Output of a DFT surrogate for known or invented materials (not first-principles results):

[ML-r2SCAN meta-GGA] AcSnGe in I4₁md, tetragonal, (103) surface plane: E_surf = 0.53 J m-2